Estimated by a model fitted to DFT

crystal & method & remark & work of separation [J/m²] \\
\hline
BaMoO$_3$ (111) on top of NiSb (10$\bar{1}$0) & estimated r2SCAN+rVV10 & - & 1.62 \\
Ag (100) on top of AlAs (110) & estimated r2SCAN+rVV10 & this method failed a lab check: work of separation & 1.16 \\
Cr(110) on VB(101) (CrB structure) & estimated r2SCAN+rVV10 & this method has passed no lab check, and failed one on pairs that react & 4.41 \\
GaSb (110) on top of TiCoSb (110) & estimated r2SCAN+rVV10 & - & 2.43 \\
InGaAs$_2$ (001) [zincblende (100)] on top of Ba$_2$ZnO$_3$ (001) & estimated r2SCAN+rVV10 & - & 1.23 \\
Ir(001) on B-ended Mo2B(001) (CuAl2 structure) & estimated r2SCAN+rVV10 & this method has passed no lab check, and failed one on pairs that react & 5.52 \\
Zr$_3$Ge (100) on top of CaGeN$_2$ (001) & estimated r2SCAN+rVV10 & this method failed a lab check: work of separation & 3.48 \\
LaPd$_3$ (100) on top of Mo$_3$Si (110) & estimated r2SCAN+rVV10 & - & 4.11 \\
P6/mmm ThNi2(0001) on R-3c Al2O3(0001) & estimated r2SCAN+rVV10 & this method failed a lab check: work of separation & 1.84 \\
F-43m GaN(110) on R-3 ZnTiO3(10-14) & estimated r2SCAN+rVV10 & - & 1.02 \\
TiW (111) [bcc (111)] on top of NbP (101) & estimated r2SCAN+rVV10 & - & 4.6 \\
LaRh (010) on top of ScAlO$_3$ (100) & estimated r2SCAN+rVV10 & this method failed a lab check: work of separation & 1.35 \\
Al$_2$SiO$_5$ (001)–Os (0001) interface & estimated r2SCAN+rVV10 & this method failed a lab check: a work of adhesion's change between two substrates & 1.23 \\
Ta$_2$Si (112) on top of Ni$_3$Si (111) & estimated r2SCAN+rVV10 & - & 4.57 \\
CrB (111) on top of CuAu$_3$ (100) & estimated r2SCAN+rVV10 & - & 3.06 \\
NbGe$_2$ (10$\bar{1}$0) on top of ZnV$_2$O$_6$ (001) & estimated r2SCAN+rVV10 & this method failed a lab check: work of separation & 1.7 \\
Ag (110) on top of PrPt$_2$ (110) & estimated r2SCAN+rVV10 & - & 2.32 \\
LaYO$_3$ (100) on top of TiCoSb (110) & estimated r2SCAN+rVV10 & - & 2.15 \\
Er (10$\bar{1}$0) on top of ZrSiS (001) & estimated r2SCAN+rVV10 & - & 2.12 \\
hexagonal NbN (10$\bar{1}$1) on top of RbSmSe$_2$ (0001) & estimated r2SCAN+rVV10 & this method failed a lab check: work of separation & 0.4 \\
SiTe$_2$ (10$\bar{1}$0) on top of WSe$_2$ (0001) & estimated r2SCAN+rVV10 & this method failed a lab check: work of separation & 0.16 \\
Cu$_2$GeS$_3$ (010) on top of ZnGeP$_2$ (110) & estimated r2SCAN+rVV10 & - & 1.74 \\
CoSi (100) on top of ZnCl$_2$ (100) & estimated r2SCAN+rVV10 & this method failed a lab check: work of separation & 0.89 \\
Ta$_2$B (001) on top of PbS (110) & estimated r2SCAN+rVV10 & this method failed a lab check: work of separation & 2.53 \\
Pnma GeSe(100) on C2/m Ga2O3(100) & estimated r2SCAN+rVV10 & - & 0.45 \\
SnO (001)–W (110) interface & estimated r2SCAN+rVV10 & this method failed a lab check: a work of adhesion's change between two substrates & 1.71 \\
YZn (111) on top of Ca$_2$PI (0001) & estimated r2SCAN+rVV10 & this method failed a lab check: work of separation & 0.6 \\
CuAu$_3$ (110) on top of NaInSe$_2$ (10$\bar{1}$4) & estimated r2SCAN+rVV10 & this method failed a lab check: work of separation & 1.03 \\
P63/mmc Nb2AlC(0001) on Fm-3m Rb2PtCl6(111) & estimated r2SCAN+rVV10 & this method failed a lab check: work of separation & 2.12 \\
P63/mmc Tl(10-11) on Pm-3m YbIn(110) & estimated r2SCAN+rVV10 & - & 1.26 \\
Im-3m W(100) on F-43m YNiSb(100) & estimated r2SCAN+rVV10 & this method failed a lab check: work of separation & 3.2 \\
Ir$_2$P (100) on top of PrPt$_2$ (100) & estimated r2SCAN+rVV10 & - & 4.29 \\